Machine-learning estimates for possibly hypothetical materials (not calculations)

According to ML-r²SCAN+rVV10, Sr6GaN (C2/m) has a magnetic moment of 0.05 μB/atom.
At the ML-r2SCAN meta-GGA level, Re3Ge (P-6m2) shows a least unscreened plasma energy over polarisations of 4.6 eV.